Estimates for ideal, clean interfaces

Sc<sub>2</sub>O<sub>3</sub> (110) (bixbyite type) with an In (101) overlayer by estimated r2SCAN+rVV10 (remark: this method failed a lab check: a work of adhesion's change between two substrates) -> reversible work per unit area to separate the interface into two free surfaces 0.76 J/m2